# Surrogate-model predictions for real and hypothetical materials (not simulated directly)

At the ML-DFT (r2SCAN) level, Y2Ni2Sn (Cmmm) shows an intraband plasma frequency of 4.5 eV.

At the ML-hybrid DFT (HSE06) level, tetragonal K2Ba2FeNb3O12 (P-4) shows a high-frequency dielectric constant of 5.0.